Estimates, from a fitted model

For each compound: ML-estimated band gap energy [eV]; ML-estimated atomic volume [Å³]
K2Mg3S4: 4.33, 24
Mn<sub>0.93</sub>Li<sub>0.07</sub>Te: 1.50, 26
TlAlTe<sub>2</sub>: 1.27, 31
Eu<sub>2</sub>Cl<sub>2</sub>Se: 2.57, 28
CsPbBr<sub>0.15</sub>Cl<sub>2.85</sub>: 2.94, 35
Ti<sub>0.01</sub>Cu<sub>0.5</sub>GePb<sub>1.74</sub>S<sub>4</sub>: 1.53, 24
Rb<sub>0.9</sub>K<sub>0.1</sub>Zn<sub>2</sub>SmBr<sub>2</sub>O<sub>3</sub>: 4.93, 23
Ba2MoO5: 3.48, 15.9